Approximate values: calculated results with some random noise added.

For the charge-state transition level (3+/2+) under the CBM of the C-Ta pair (C(O)–Ta(Hf)) in monoclinic hafnium oxide (P2_1/c, #14), approximate HSE06 hybrid DFT yields about 3.4 eV.
In the approximate r2SCAN+rVV10 with HSE06 band edges description of phosphorene on MoSi2N4, the conduction-band offset (phosphorene minus MoSi2N4) is about -0.33 eV.
Applied to the Zn-for-Ga or Zn-for-In substitution at the heterointerface of In0.25Ga0.75As on (001)-oriented GaAs (0.78×10¹⁴ per cm²), approximate r2SCAN meta-GGA gives the E_seg (relative to bulk In0.25Ga0.75As) as about 0.1 eV.
Approximate HSE06 hybrid DFT | the Y-H pair (Y(Sn)–H(i)) in alpha-tin monoxide (P4/nmm, #129) (remark: at or just beyond a band edge in HSE06) | charge-state transition level (2+/0) under the CBM | 0.77 eV
For HfNi2Si2 on CdZnTe2(001) (remark: this method failed its lab check), approximate r2SCAN with HSE06 band edges gives the p-type SBH as 0.16 eV.
